Estimates for ideal, clean interfaces

NiSb$_{2}$(101)/PrOCl(001) junction by ML-r²SCAN+rVV10 (remark: this method failed a lab check: work of separation) → work of interfacial separation 0.26 J m⁻²
IrSi(011)/PdCoO$_{2}$(01$\bar{1}$5) junction by ML-r²SCAN+rVV10 → work of interfacial separation 2.91 J m⁻²
ZrGe$_{2}$(021)/BaTi$_{2}$O$_{5}$(10$\bar{1}$) junction by ML-r²SCAN+rVV10 (remark: this method failed a lab check: work of separation) → work of interfacial separation 1.36 J m⁻²
RbHoSe$_{2}$(10$\bar{1}$4)/Li$_{2}$Se(110) junction by ML-r²SCAN+rVV10 → work of interfacial separation 0.56 J m⁻²
Ni$_{2}$Ge(001)/Ni$_{3}$N(10$\bar{1}$1) junction by ML-r²SCAN+rVV10 → work of interfacial separation 4 J m⁻²
Y$_{2}$C(0001)/InSe(0001) (P$\bar{6}$m2) junction by ML-r²SCAN+rVV10 (remark: this method failed a lab check: work of separation) → work of interfacial separation 1.93 J m⁻²
BaAg$_{5}$(0001)/Ni$_{3}$Sn$_{4}$(100) junction by ML-r²SCAN+rVV10 → work of interfacial separation 2 J m⁻²
Ag(110)/Rh$_{2}$P(111) junction by ML-r²SCAN+rVV10 → work of interfacial separation 2.07 J m⁻²
La(111)/rock salt-structured ZrN(001) interface by ML-r²SCAN+rVV10 (remark: this method has passed no lab check, and failed one on pairs that react) → work of separation (WoS) 2.12 J m⁻²
CoGa(111)/Zr$_{2}$N$_{2}$S(0001) junction by ML-r²SCAN+rVV10 (remark: this method failed a lab check: work of separation) → work of interfacial separation 2.37 J m⁻²
Im-3m V(111) on Cmcm Fe3Al2Si4(001) by ML-r²SCAN+rVV10 → work of interfacial separation 5.14 J m⁻²
Ti$_{5}$Si$_{4}$(101)/Ba$_{2}$ZrS$_{4}$(001) junction by ML-r²SCAN+rVV10 (remark: this method failed a lab check: work of separation) → work of interfacial separation 1.22 J m⁻²